Estimated by a model fitted to DFT

film of Fm-3m HfC(100) on F-43m GaN(100) by ML-estimated r2SCAN+rVV10 (remark: this method failed a lab check: work of separation) -> work of separation 3.2 J/m²
film of Cmce Ga(111) on P6₃/mmc MnAs(10-10) by ML-estimated r2SCAN+rVV10 -> work of separation 1.4 J/m²
film of Fm-3m Co(100) on R-3m PtCoO₂(11-20) by ML-estimated r2SCAN+rVV10 -> work of separation 2.8 J/m²
film of P4/mmm TaRu(101) on Pm-3m PdCu₃(100) by ML-estimated r2SCAN+rVV10 -> work of separation 4.1 J/m²
film of P4/mcc NbTe₄(110) on Pnma K₂SO₄(001) by ML-estimated r2SCAN+rVV10 (remark: this method failed a lab check: work of separation) -> work of separation 0.2 J/m²
film of Pnma Cr₃C(010) on Fm-3m YH₂(110) by ML-estimated r2SCAN+rVV10 -> work of separation 2.7 J/m²
film of R-3m CaCN₂(11-20) on Pna2₁ ZnSiN₂(100) by ML-estimated r2SCAN+rVV10 -> work of separation 1.4 J/m²
film of Im-3m Nb(111) on F-43m AlP(111)B by ML-estimated r2SCAN+rVV10 (remark: this method failed a lab check: work of separation) -> work of separation 3.4 J/m²
P-3m1 TiS2(0001) on I41/amd YPO4(100) by ML-estimated r2SCAN+rVV10 -> work of separation 0.4 J/m²
film of P6₃/mmc Zr₃Al₃C₅(0001) on Pnma Sb₂Se₃(100) by ML-estimated r2SCAN+rVV10 (remark: this method failed a lab check: work of separation) -> work of separation 1.5 J/m²
R-3c Ni3C(01-12) on I-42d CuGaSe2(110) by ML-estimated r2SCAN+rVV10 (remark: this method failed a lab check: work of separation) -> work of separation 2.1 J/m²
film of P4/mmm FePt(001) on P2₁3 RhSi(111) by ML-estimated r2SCAN+rVV10 -> work of separation 3.9 J/m²
film of P4/mmm TiAl(001) on R-3m Bi₂Se₃(0001) by ML-estimated r2SCAN+rVV10 (remark: this method failed a lab check: work of separation) -> work of separation 3.3 J/m²
Ca(111) on LiTaO3(11−20) (lithium niobate structure) by ML-estimated r2SCAN+rVV10 (remark: this method failed a lab check: a work of adhesion's change between two substrates) -> work of separation 1.8 J/m²
film of Fm-3m KCl(110) on I-43d Th₃P₄(110) by ML-estimated r2SCAN+rVV10 -> work of separation 0.6 J/m²
film of Fd-3m LiGa(110) on Pmna PdP₂O₆(010) by ML-estimated r2SCAN+rVV10 (remark: this method failed a lab check: work of separation) -> work of separation 1.4 J/m²
film of P2₁/m MoTe₂(001) on Fm-3m HgF₂(111) by ML-estimated r2SCAN+rVV10 (remark: this method failed a lab check: work of separation) -> work of separation 0.4 J/m²
film of R-3m HgIn(11-20) on I4/mcm SrS₂(001) by ML-estimated r2SCAN+rVV10 (remark: this method failed a lab check: work of separation) -> work of separation 0.9 J/m²
Be(0001) on Ti-ended PbTiO₃(100) by ML-estimated r2SCAN+rVV10 (remark: this method failed a lab check: a work of adhesion's change between two substrates) -> work of separation 1.2 J/m²
film of Fd-3m YIr₂(110) on Immm Ti₃B₄(001) by ML-estimated r2SCAN+rVV10 -> work of separation 4.3 J/m²
film of Fm-3m Co₂MnGa(110) on Fd-3m LaRh₂(110) by ML-estimated r2SCAN+rVV10 -> work of separation 3.6 J/m²
film of C2/m CoGe(100) on P-3m1 HfSe₂(0001) by ML-estimated r2SCAN+rVV10 (remark: this method failed a lab check: work of separation) -> work of separation 0.6 J/m²
C2/m CuAl(001) on Pm-3m TmMg(100) by ML-estimated r2SCAN+rVV10 -> work of separation 3.2 J/m²
film of Cmcm YGe₃(010) on Pm-3m CuAu₃(110) by ML-estimated r2SCAN+rVV10 -> work of separation 3 J/m²